# Surrogate-model predictions (not calculations)

With ML-DD-RSH-CAM, we obtain for interstitial H in ZnRh2Se4 (Fd-3m) (remark: further charges may be stable) a transition level above valence band (0/-1) of 1.1 eV.
With ML-DD-RSH-CAM, we obtain for N on Se's site in Sc2TeSe2 (Fddd) (remark: further charges may be stable) a transition level above valence band (0/-1) of 0.0 eV.
With ML-DD-RSH-CAM, we obtain for an aluminum antisite on the scandium site in ScAl<sub>3</sub>O<sub>6</sub> (Ia-3, #206) (remark: further charges may be stable) a transition level above valence band (0/-1) of 7.2 eV.
Calculations on C vacancy in KNaC2 (Pnma) with ML-r²SCAN (remark: further charges may be stable) yield a transition level above valence band (0/-1) of 3.8 eV.
Calculations on nitrogen incorporated on the oxygen sublattice in silver orthosilicate (Ag<sub>4</sub>SiO<sub>4</sub>) (P4<sub>2</sub>/n, #86) with ML-r2SCAN with HSE06 band edges (remark: further charges may be stable) yield a transition level above valence band (0/-1) of 1.2 eV.
Calculations on a potassium vacancy in GaKTe<sub>2</sub> (I-42d, #122) with ML-r2SCAN+rVV10 with HSE06 band edges (remark: further charges may be stable) yield a transition level above valence band (0/-1) of 0.2 eV.
With ML-HSE06, we obtain for silicon incorporated on the arsenic sublattice in CuRhTi<sub>2</sub>As<sub>2</sub> (Pm, #6) (remark: further charges may be stable) a transition level above valence band (0/-1) of 0.0 eV.
Calculations on Re on Mo's site in MoSe2 (P63/mmc) with ML-r2SCAN+rVV10 with HSE06 band edges (remark: further charges may be stable) yield a transition level above valence band (0/-1) of 1.4 eV.
With ML-r2SCAN with HSE06 band edges, we obtain for a germanium interstitial in germanium disulfide (GeS<sub>2</sub>) (P2<sub>1</sub>/c, #14) (remark: further charges may be stable) a transition level above valence band (0/-1) of 2.6 eV.
Calculations on nickel incorporated on the zinc sublattice in ZnCd<sub>2</sub>Se<sub>3</sub> (Imm2, #44) with ML-HSE06 (remark: further charges may be stable) yield a transition level above valence band (0/-1) of 1.7 eV.
With ML-HSE06, we obtain for silicon incorporated on the phosphorus sublattice in Ga<sub>4</sub>HgP<sub>4</sub>Se (R3m, #160) (remark: further charges may be stable) a transition level above valence band (0/-1) of 0.1 eV.
Calculations on molybdenum incorporated on the indium sublattice in silver indium sulfide (AgInS<sub>2</sub>) (I-42d, #122) with ML-DD-RSH-CAM (remark: further charges may be stable) yield a transition level above valence band (0/-1) of 2.1 eV.
With ML-HSE06, we obtain for oxygen incorporated on the chlorine sublattice in AlICl<sub>6</sub> (P2<sub>1</sub>, #4) (remark: further charges may be stable) a transition level above valence band (0/-1) of 1.7 eV.
Calculations on nitrogen incorporated on the sulfur sublattice in InZnAsS (R3m, #160) with ML-r2SCAN+rVV10 with HSE06 band edges (remark: further charges may be stable) yield a transition level above valence band (0/-1) of 0.0 eV.
Calculations on N on S's site in Cu2SiSeS2 (Imm2) with ML-HSE06 (remark: further charges may be stable) yield a transition level above valence band (0/-1) of 0.3 eV.
Calculations on antimony incorporated on the titanium sublattice in barium hexafluorotitanate (BaTiF<sub>6</sub>) (R-3m, #166) with ML-r2SCAN with HSE06 band edges (remark: further charges may be stable) yield a transition level above valence band (0/-1) of 5.4 eV.
Calculations on nickel incorporated on the zirconium sublattice in zircon-type ZrSiO<sub>4</sub> with ML-HSE06 (remark: further charges may be stable) yield a transition level above valence band (0/-1) of 0.6 eV.
Calculations on Fe on Zn's site in SrZnPF (P4/nmm) with ML-r2SCAN with HSE06 band edges (remark: further charges may be stable) yield a transition level above valence band (0/-1) of 1.4 eV.
With ML-DD-RSH-CAM, we obtain for Si on In's site in AgCdInSe3 (Cm) (remark: further charges may be stable) a transition level above valence band (0/-1) of 1.5 eV.
Calculations on iron incorporated on the zinc sublattice in ordered ZnTe<sub>0.8</sub>S<sub>0.2</sub> (Imm2, #44) with ML-HSE06 (remark: further charges may be stable) yield a transition level above valence band (0/-1) of 1.7 eV.
With ML-DD-RSH-CAM, we obtain for N vacancy in GaY2N3 (Cm) (remark: further charges may be stable) a transition level above valence band (0/-1) of 2.8 eV.
With ML-HSE06, we obtain for niobium incorporated on the aluminum sublattice in ordered Ga<sub>0.25</sub>Al<sub>0.75</sub>As (P-43m, #215) (remark: further charges may be stable) a transition level above valence band (0/-1) of 1.7 eV.
With ML-HSE06, we obtain for palladium incorporated on the zirconium sublattice in ZrEr<sub>2</sub>Se<sub>5</sub> (Pnma, #62) (remark: further charges may be stable; 4f levels left out) a transition level above valence band (0/-1) of 0.5 eV.
With ML-HSE06, we obtain for a gold antisite on the manganese site in InMn<sub>3</sub>AuSe<sub>5</sub> (P1, #1) (remark: further charges may be stable) a transition level above valence band (0/-1) of 0.5 eV.
With ML-r2SCAN+rVV10 with HSE06 band edges, we obtain for tin incorporated on the antimony sublattice in α-magnesium antimonide (remark: further charges may be stable) a transition level above valence band (0/-1) of 0.0 eV.
With ML-r2SCAN with HSE06 band edges, we obtain for Mg on In's site in InAlP2 (I-42d) (remark: further charges may be stable) a transition level above valence band (0/-1) of 0.1 eV.
Calculations on interstitial F in PdTaF6 (C2/m) with ML-r2SCAN with HSE06 band edges (remark: further charges may be stable) yield a transition level above valence band (0/-1) of 1.4 eV.
With ML-HSE06, we obtain for magnesium incorporated on the aluminum sublattice in Al<sub>2</sub>InSb<sub>3</sub> (Cc, #9) (remark: further charges may be stable) a transition level above valence band (0/-1) of 0.0 eV.
Calculations on a zirconium vacancy in Zr<sub>2</sub>PbO<sub>6</sub> (C2/m, #12) with ML-r2SCAN with HSE06 band edges (remark: further charges may be stable) yield a transition level above valence band (0/-1) of 1.7 eV.
With ML-r2SCAN with HSE06 band edges, we obtain for carbon incorporated on the oxygen sublattice in InSiO<sub>3</sub> (P-31m, #162) (remark: further charges may be stable) a transition level above valence band (0/-1) of 2.3 eV.
Calculations on P on Mg's site in MgSiN2 (Pna21) with ML-DD-RSH-CAM (remark: further charges may be stable) yield a transition level above valence band (0/-1) of 5.3 eV.